Estimates, from a fitted model

For each compound: ML-estimated Debye temperature [K]; ML-estimated energy of formation [eV/atom]; ML-estimated volume per atom V₀ [Å³]; ML-estimated modulus of compression [GPa]
As<sub>2</sub>Cu<sub>2</sub>MnO<sub>2</sub>Sr<sub>2</sub>, 252 -1.43 16.75 69
CaAgSb2, 227 -0.55 25.7 50
AgRu<sub>2</sub>, 367 0.27 14.80 210
Sr<sub>2</sub>CuSe<sub>0.28</sub>S<sub>0.72</sub>O<sub>6</sub>, 368 -2.26 13.16 80
La<sub>3</sub>P<sub>5</sub>Ti, 334 -1.48 21.7 80
Cu<sub>2.1</sub>Zn<sub>1.02</sub>Ge<sub>0.77</sub>Sn<sub>0.02</sub>Si<sub>0.18</sub>Se<sub>4</sub>, 267 -0.45 21.7 68
CoS<sub>3</sub>V, 334 -0.80 16.36 55
B<sub>2</sub>Ge<sub>2</sub>N, 519 -0.19 12.89 100